Throughout this document, values are a machine-learned model's estimates of what the named functional would produce, not calculations or measurements. Some random noise has been added.

With the ML-r2SCAN functional, the separation energy per unit area (after relaxation, impurity kept on the side that minimizes the energy) for an interface holding 13.1 F atoms per square nanometre between Na(110) and CrB-type TaB(111) (remark: not checked against measurements) works out to 0.3 J m⁻².
ML-r2SCAN puts the interface segregation energy for one O atom in an interstitial position at the buried interface of ZrSi₂-covered Si(110) (remark: an idealized interface) at -0.1 eV.
[ML-HSE06] The pair binding energy (neutral defects, positive if bound) for the V(Si)–Nb(Hf) pair in zircon-type HfSiO₄ is 4.25 eV.
In this work, the segregation energy per atom (most stable interface position minus a position inside the semiconductor) for interstitial N placed at the a-Dy₂O₃-on-SiGe(100) interface (remark: an idealized interface; a learned potential made the glass) at the ML-r2SCAN level is about -1.4 eV.
Using ML-r2SCAN, we find that the segregation energy (negative when the best interface site is more stable than a site inside the semiconductor) for one S atom in an interstitial position located at the Ge(110)/MoSi₂ boundary (remark: an idealized interface) is about -1.4 eV.
Here the binding energy for 1L-MoS₂ with As at a site normally held by S sitting right next to an adsorbed Li atom (remark: all defects neutral) is given by ML-HSE06 as 1.7 eV.
In the case of Mo(110) on A-type sesquioxide-type La₂O₃(0001) with O at 0.93 monolayer coverage trapped beneath the film (remark: this method failed a lab check: a work of adhesion's change between two substrates), the relaxed adhesion energy (work per area to split the interface, minimized over which surface keeps the impurity) from ML-r2SCAN+rVV10 is about 1.3 J m⁻².
ML-r2SCAN | an extra Co atom between lattice sites at the interface of SiGe(110) with an overlayer of SrSi (relaxed from COD 1538529) (remark: an idealized interface) | segregation energy (minimum dopant energy over interface sites minus its energy within the semiconductor) | -1.2 eV
Question: For the (Ru<sub>i</sub> + Bi<sub>Si</sub>) complex in zinc blende SiGe (modeled as an ordered alloy), what is the binding energy (positive if they attract) (between neutral defects) in ML-HSE06? Answer: -0.2 eV.
For a system consisting of the Sc$_\text{i}$–Ta$_\text{Ge}$ pair in zinc-blende SiGe (F$\bar{4}$3m, an ordered alloy), the ML-HSE06 pairing energy for neutral pair from neutral constituents (positive if bound) is 1.6 eV.
In the case of Sn occupying one Si site at an interface site in the VCoSi (relaxed from COD 8102916)/Si(111) stack (remark: an idealized interface), the interface segregation energy (referenced to the dopant inside the semiconductor, negative if the best interface site attracts it) from ML-r2SCAN is about 0.1 eV.
In the case of the W interstitial added to a single Be4V defect in Si-I (remark: all defects neutral), the stepwise interstitial binding energy from ML-HSE06 is 2.7 eV.
